Predictions of a model fitted to DFT (not simulated directly)

We ran ML-HSE on Sn10H10AgClN4O4S (space group P2_12_12, no. 18) and found that its estimated band gap is 2.24 eV.
We ran ML-HSE on YScO2(O2) (space group P21/c) and found that its estimated band gap is 5.35 eV.
We ran ML-r²SCAN on Hf on 4H-SiC(000-1) and found that its interface energy is -0.47 J/m².
When Tb3Ta2Co3Si6Mo3W6 (space group Cmcm) is calculated with ML-GGA-PBEsol, the formation energy is -0.48 eV/atom.
We ran an ML model of a dielectric-dependent hybrid + spin-orbit coupling on the SrZr0.25Hf0.75O3–Ag0.5K0.5NbO3 heterointerface on BaTiO3(001) (remark: this method failed a lab check) and found that its hole barrier from the first layer into the second is -0.83 eV.
We ran ML-r²SCAN on IrPtSn4 (space group R-3m) and found that its shear modulus is 34.9 GPa.
When a PbLa2Te4(10-1) slab (space group C2/m, no. 12) is calculated with ML-r2SCAN+rVV10, the ionization potential is 5.15 eV.
When the (101) surface of ZnAl2SiAs4 (space group I-42m) (from the bulk band edges) is calculated with ML-r²SCAN, the ionization potential is 5.26 eV.
We ran ML-r2SCAN+rVV10 on Zr(HPO4)F2 (space group P-1) and found that its shear modulus is 22.9 GPa.
We ran ML-HSE on a-As47Si14Se39 (remark: a learned potential made the glass) and found that its estimated gap without tail states is 2.17 eV.
When amorphous Ba0.8Zr0.2O1.2 on top of single-layer WS2 is calculated with ML-r2SCAN with hybrid band edges (remark: a learned potential made the glass; this method failed a lab check), the electron barrier is 2.92 eV.
We ran ML-r²SCAN on BaLuTaSO8 (space group P-1, no. 2) and found that its electronic permittivity is 3.33.
We ran ML-r2SCAN+rVV10 on a-Al0.74Sc0.19Zr0.07O1.401N0.089 (remark: a learned potential made the glass) and found that its formation energy is -3.24 eV/atom.
We ran ML-r²SCAN on a neutral O vacancy in CaGaTaO5 (space group C2/c) (O-rich) and found that its formation energy is 4.81 eV.
When amorphous Sb16Si22P14S48 is calculated with ML-r2SCAN with HSE06's shift (remark: a learned potential made the glass; this method failed a lab check), the estimated Tauc gap is 1.51 eV.
When the (31-1) surface of Al4In12Ga4Te25S25 (space group C2/m) is calculated with ML-r2SCAN+rVV10, the surface energy is 0.34 J/m2.